Surrogate-model predictions

cubic LaSn3 (100)/c-BN (110) interface by ML-estimated r2SCAN+rVV10 (remark: this method failed a lab check: work of separation) => interfacial work of separation 1.06 J m⁻²